A machine-learned model estimated all of the following values to approximate the stated functional; they are not calculations or measurements. Some random noise has been added.

ML-predicted r²SCAN+rVV10 puts the impurity-modified work of separation for the Au (111)/O-terminated PdCoO2 (0001) stack with S at a coverage of 0.86 ML between the layers (remark: this method has passed no lab check, and failed one on pairs that react) at 0.6 J m-2.
The value we adopt for the ML-predicted HSE06 association energy (energy released on pairing, with all species neutral) of an adsorbed Ta atom in the first coordination shell of the O adatom in monolayer MoTe2 is 0.89 eV.
The ML-predicted HSE06 number for the binding energy (positive if they attract) (between neutral defects) of a defect pair of a Cd substitutional on Ca and a N substitutional on F in fluorite calcium fluoride is about 0.00 eV.
Estimated binding energy Eb (positive if bound) for neutral defects for P incorporated on the O sublattice paired with Bi incorporated on the O sublattice in sinoite (Si2N2O) (ML-predicted HSE06): 0.3 eV.
For the binding energy (separated minus paired, all defects neutral) for an adsorbed C atom directly beside Co on the Mo sublattice in monolayer MoSe2, the ML-predicted HSE06 value is 2.1 eV.
The segregation energy (dopant energy at the best interface site minus that inside the semiconductor) for an interface between In0.8Nb0.2O1.7 and Si (001) containing Mn at an interstitial site (remark: an idealized interface; a learned potential made the glass), according to ML-predicted r2SCAN, is about -0.4 eV.
The ML-predicted HSE06 binding energy (positive if they attract) (between neutral defects) for Ga on C's site next to interstitial Hf in C (Fd-3m) is 5.4 eV.
The binding energy (positive = bound) for neutral defects that ML-predicted HSE06 assigns to the complex formed by the Hf interstitial and Hf replacing Si in zinc-blende Si₀.₅Ge₀.₅ (modeled as an ordered alloy) is about 1.7 eV.
Here the total neutral-cluster binding energy for the vacancy-dopant cluster Sb2Te2V in elemental silicon-I is given by ML-predicted HSE06 as about 9.02 eV.
Going by ML-predicted HSE06, the pair binding energy (neutral defects, energy released on pairing) for an interstitial vanadium atom next to a carbon-on-oxygen substitution in m-HfO2 should be 5.9 eV.
The table lists the ML-predicted r²SCAN+rVV10 separation energy per unit area (after relaxation, impurity kept on the side that minimizes the energy) for a film of Pt (111) on YF3 (010) with S impurities at 3.6e14 cm⁻² at the interface (remark: this method failed a lab check: a work of adhesion's change between two substrates) as about 0.31 J m-2.
At the ML-predicted r²SCAN+rVV10 level, the interfacial work of separation (both surfaces relaxed, impurity retained by the one that binds it more strongly) for TiN (001) deposited over S at a dose of 7.7e14 cm^-2 on PtSi (011) (remark: this method has passed no lab check, and failed one on pairs that react) is about 1.5 J m-2.
The interstitial trapping energy obtained with ML-predicted HSE06 for an extra S atom between lattice sites held at a cluster of four Bi substituted next to a vacancy in diamond-cubic Ge (Fd-3m) (remark: all defects neutral) is 0.4 eV.
With ML-predicted HSE06, the total binding energy (energy released on assembling the neutral cluster from isolated neutral defects) for a dopant-vacancy complex of composition Ge2Sb2V in silicon is 4.2 eV.
With the ML-predicted HSE06 functional, the binding energy (positive if they attract) (between neutral defects) for a Pd–O defect pair (Pd_{Ge}–O_{i}) in zinc-blende SiGe (an ordered alloy) works out to 1.1 eV.
The pairing energy (neutral defects, positive = bound) for substitutional vanadium next to substitutional Cl in germanium, according to ML-predicted HSE06, is 1.7 eV.
In this work, the defect binding energy (pair and separate parts all uncharged, positive means bound) for the 1NN complex of an added C atom on top of the layer with a single Mn atom replacing W in monolayer WS2 at the ML-predicted HSE06 level is 1.1 eV.
